Estimated by a model fitted to DFT

{"formula": "Fm-3m InTe(111) covered by P63/mcm Ta5N6(0001)", "xc": "ML-predicted r2SCAN+rVV10", "work of separation [J/m²]": 2.17}
{"formula": "P-3m1 La2O2Se(0001) covered by Fddd TiSi2(010)", "xc": "ML-predicted r2SCAN+rVV10", "remark": "this method failed a lab check: work of separation", "work of separation [J/m²]": 1.15}
{"formula": "P-3m1 HfTe2(0001) covered by Pm-3m SrHg(110)", "xc": "ML-predicted r2SCAN+rVV10", "work of separation [J/m²]": 0.95}
{"formula": "Ga(010)/GeO2(110) (rutile type)", "xc": "ML-predicted r2SCAN+rVV10", "remark": "this method failed a lab check: a work of adhesion's change between two substrates", "work of separation [J/m²]": 1.51}
{"formula": "R-3m NaLuS2(10-14) on F-43m GaP(110)", "xc": "ML-predicted r2SCAN+rVV10", "work of separation [J/m²]": 0.66}
{"formula": "Pm-3m LaMg(110) covered by Pmmn Ag3Sn(100)", "xc": "ML-predicted r2SCAN+rVV10", "work of separation [J/m²]": 1.94}
{"formula": "P42/mnm RuIn3(101) covered by Cmcm CaAg(001)", "xc": "ML-predicted r2SCAN+rVV10", "remark": "this method failed a lab check: work of separation", "work of separation [J/m²]": 1.78}
{"formula": "Cmcm TiSi2(010) covered by Fm-3m Rh2P(100)", "xc": "ML-predicted r2SCAN+rVV10", "work of separation [J/m²]": 5.29}
{"formula": "Fm-3m NaI(100) covered by Fm-3m CsF(100)", "xc": "ML-predicted r2SCAN+rVV10", "work of separation [J/m²]": 0.26}
{"formula": "Pm-3m LaZn(111) covered by Pnma Co2Si(001)", "xc": "ML-predicted r2SCAN+rVV10", "work of separation [J/m²]": 3.05}
{"formula": "I4/mcm KN3(100) covered by Fm-3m Ir2P(111)", "xc": "ML-predicted r2SCAN+rVV10", "remark": "this method failed a lab check: work of separation", "work of separation [J/m²]": 0.88}
{"formula": "Zr(0001)/CrB-type TaB(101)", "xc": "ML-predicted r2SCAN+rVV10", "remark": "this method has passed no lab check, and failed one on pairs that react", "work of separation [J/m²]": 4.26}
{"formula": "Pm-3m YB6(110) covered by Fm-3m Au(100)", "xc": "ML-predicted r2SCAN+rVV10", "work of separation [J/m²]": 2.3}
{"formula": "P63/mmc Er(10-11) covered by P4/mmm NbIr(101)", "xc": "ML-predicted r2SCAN+rVV10", "work of separation [J/m²]": 3.62}
{"formula": "I4/mcm Ni2B(110) covered by Im-3m Ta(111)", "xc": "ML-predicted r2SCAN+rVV10", "work of separation [J/m²]": 5}
{"formula": "P63/mmc Ti2AlC(0001) covered by Fm-3m Ir(100)", "xc": "ML-predicted r2SCAN+rVV10", "work of separation [J/m²]": 6.99}